# Neural-network predictions for known or invented materials (not simulated directly)

compound, symmetry, case, theory, remark, result
Nb2NiRuSn2, I-42d, "C on Sn's site, in the growth that favours it most", ML-r²SCAN with HSE06 band edges, further charges may be stable, formation energy with Fermi level in mid gap 5.53 eV
"a-ZnO–GeO2–WO3–Al2O3 (53.3 mol% ZnO, 24.6 mol% GeO2, 19.5 mol% WO3, 2.6 mol% Al2O3)", -, -, ML-r²SCAN+rVV10, a learned potential made the glass, Young's modulus 68 GPa
a-Al0.87Zr0.08P0.05O0.93N0.44, -, -, ML-r²SCAN+rVV10, a learned potential made the glass, Young's modulus 177 GPa
KBe4P3, "P4/mmm, No. 123", (001) slab, ML-r2SCAN, -, ionization energy 1.32 eV
Ti6Al4Pt3O25, "P-1, No. 2", (110) slab, ML-r2SCAN, -, ionization energy 6.90 eV
"a-SnO2–WO3–In2O3 (73.8 mol% SnO2, 23.6 mol% WO3, 2.6 mol% In2O3)", -, -, ML-r²SCAN+rVV10, a learned potential made the glass, Young's modulus 100 GPa
RuAu5Zn2, "Pbam, No. 55", (041) slab, ML-RPBE, -, adsorption energy of CO by RPBE -1.69 eV
a-In33Te35S32 (at.%), -, -, ML-r2SCAN, a learned potential made the glass, static dielectric constant 21.8
Mg3AgAl3P2, "P-62m, No. 189", -, ML-r2SCAN, -, shear modulus 34.7 GPa
amorphous Sb50Y32Sc18 oxynitride with 27% N, -, -, ML-HSE06, a learned potential made the glass, estimated gap with tail states 3.11 eV
GeTe2, "Pbcn, No. 60", "neutral missing tellurium atom (v_Te), Te-rich", ML-r2SCAN, -, defect formation energy 0.72 eV
a-Al0.91Ca0.09O0.94N0.35, -, -, ML-r2SCAN, a learned potential made the glass, static dielectric constant 9.4